Machine-learning estimates, not calculations

According to ML-predicted HSE06, Nb_Sn-Ge_Sn in alpha-SnO has an E_bind for Ge_Sn^{0} + Nb_Sn^{+} -> (Ge_Sn-Nb_Sn)^{+} (positive = bound) of 0 eV.